Machine-learning estimates, not calculations

| formula | space group | case | theory | remark | result |
|---|---|---|---|---|---|
| Al2O3 | R-3c | Sb migration by the interstitial mechanism, corundum, charge +3 | ML-estimated HSE06 | - | migration barrier 3.01 eV |
| monoclinic gallium sesquioxide | - | Be dopant on a Ga site next to a F interstitial | estimated HSE06 | shallow levels aren't counted | charge-state transition level (-/2-) under the CBM 1.98 eV |
| alpha-quartz silicon(IV) oxide | P3₂21 | F dopant on an O site next to a Fe interstitial | ML-predicted HSE06 | shallow levels aren't counted | charge-state transition level (+/0) under the CBM 2.8 eV |
| bixbyite diindium trioxide | Ia3̄ | Ga dopant on an In site next to a Cu interstitial | ML-estimated HSE06 | - | E_bind for neutral defects (isolated defects minus complex) 0.39 eV |
| AlN (aluminium nitride) | - | As dopant on an Al site next to a C dopant on a N site | ML-predicted HSE06 | shallow levels aren't counted | charge-state transition level (0/-) referenced to the VBM 3.96 eV |
| HfO2 | Pca21 | N on O's site next to Na on Hf's site | ML-predicted HSE06 | - | E_bind for (N_O–Na_Hf)⁻ formed from N_O²⁺ + Na_Hf³⁻ (isolated defects minus complex) 1.95 eV |
| β-trisilicon tetranitride | - | B dopant on a Si site next to a Te dopant on a N site | surrogate HSE06 | - | E_bind for (B_Si–Te_N)⁺ formed from B_Si⁰ + Te_N⁺ (isolated defects minus complex) 2.24 eV |
| ZrO2 | P42/nmc | Pd migration by the interstitial mechanism, tetragonal, charge +2 | ML-predicted HSE06 | - | migration barrier 2.31 eV |
| molybdenite (moly disulfide) | P6₃/mmc | K dopant on a Mo site next to a Zr dopant on a Mo site | ML-estimated HSE06 | - | E_bind for (K_Mo–Zr_Mo)²⁻ formed from K_Mo⁰ + Zr_Mo²⁻ (isolated defects minus complex) 0.59 eV |
| cuprite (red copper oxide) | - | Mg dopant on a Cu site next to a Li interstitial | ML-HSE06 | - | E_bind for (Mg_Cu–Liᵢ)⁰ formed from Mg_Cu⁰ + Liᵢ⁰ (isolated defects minus complex) 0.72 eV |
| ZnTe (zinc telluride) | - | Zn-on-Te antisite defect next to a Cu interstitial | ML-estimated HSE06 | - | E_bind for p-type limit, EF = Ev (isolated defects minus complex) -0.36 eV |
| Si₂N₂O (disilicon dinitride oxide) | Cmc2₁ | N vacancy defect next to a N vacancy defect | estimated HSE06 | shallow levels aren't counted | charge-state transition level (-/2-) referenced to the VBM 4.52 eV |
| rhombohedral lanthanum aluminium oxide | - | Ti dopant on a La site next to an Al vacancy defect | ML-HSE06 | shallow levels aren't counted | charge-state transition level (2+/+) referenced to the VBM 0.51 eV |
| diamond (carbon) | - | substitutional Si dopant next to a N interstitial | ML-estimated HSE06 | - | E_bind for (Si_C–Nᵢ)⁰ formed from Si_C⁰ + Nᵢ⁰ (isolated defects minus complex) 0.29 eV |
| ZnO (zinc monoxide) | - | Na dopant on a Zn site next to a Cl interstitial | surrogate HSE06 | - | E_bind for EF = Ev + Eg/2 (isolated defects minus complex) 0.92 eV |
| GaN (gallium mononitride) | - | Be dopant on a Ga site next to a Cr interstitial | surrogate HSE06 | - | E_bind for p-type limit, EF = Ev (isolated defects minus complex) 2.25 eV |
| 3C-SiC | F-43m | In on C's site next to N on Si's site | estimated HSE06 | - | E_bind for EF = Ev + Eg/2 (isolated defects minus complex) 2.37 eV |
| α-quartz germanium(IV) oxide | - | Si dopant on a Ge site next to an Y dopant on a Ge site | estimated HSE06 | shallow levels aren't counted | charge-state transition level (2+/+) referenced to the VBM 0.54 eV |
| HfSiO₄ (hafnium(IV) silicate) | I4₁/amd | Sn dopant on a Hf site next to an Y dopant on a Hf site | ML-predicted HSE06 | - | E_bind for (Sn_Hf–Y_Hf)⁰ formed from Sn_Hf⁰ + Y_Hf⁰ (isolated defects minus complex) 0.16 eV |
| alpha-SnO | P4/nmm | Nb on Sn's site next to a vacancy of Sn | ML-predicted HSE06 | - | E_bind for (Nb_Sn–v_Sn)⁻ formed from Nb_Sn⁺ + v_Sn²⁻ (isolated defects minus complex) 0.72 eV |
| ceria (ceric oxide) | Fm3̄m | Li dopant on a Ce site next to a Mg dopant on a Ce site | ML-HSE06 | - | E_bind for (Li_Ce–Mg_Ce)⁴⁻ formed from Li_Ce²⁻ + Mg_Ce²⁻ (isolated defects minus complex) 0.13 eV |
| Ge (germanium) | - | Kᵢ migration, +1 charge state | ML-r²SCAN | - | migration barrier 1.29 eV |
| ordered Hf₀.₅Zr₀.₅O₂ | Pc | P dopant on a Hf site next to a W dopant on a Hf site, ordered alloy structure | ML-predicted HSE06 | shallow levels aren't counted | charge-state transition level (3-/4-) under the CBM 0.48 eV |
| wurtzite beryllium monoxide | P6₃mc | vacancy-mediated As diffusion on the Be sublattice, +1 charge state | ML-r²SCAN | - | migration barrier 2.59 eV |